Within ML-r²SCAN, SrMg5Ga7Sn2 (C2/c) (remark: probably metallic, and in good metals electrons carry most of the heat) is found to have a minimum lattice contribution to the thermal conductivity of 0.543 W/m·K.